Surrogate-model predictions

estimated hybrid DFT (HSE06) run on 4H-carborundum (space group P6₃mc, No. 186), Au_Si-Se_Si (remark: shallow levels aren't counted) finished: (+2/+1) CTL above the VBM = 0.04 eV
ML-predicted hybrid DFT (HSE06) run on alpha-Al2O3 (space group R-3c), Sn on Al's site next to interstitial Cl (remark: shallow levels aren't counted) finished: (0/-2) CTL above the VBM = 6.1 eV
ML-hybrid DFT (HSE06) run on m-hafnium(IV) oxide, As_Hf-Oᵢ (remark: shallow levels aren't counted) finished: (+1/-1) CTL above the VBM = 2.11 eV